Machine-learning estimates, not calculations

platinum digermanide (010) (Pnnm)/indium fluoride (01-12) (R-3c) junction by ML-predicted r2SCAN+rVV10 (remark: this method failed a lab check: work of separation) => work of separation 0.8 J/m^2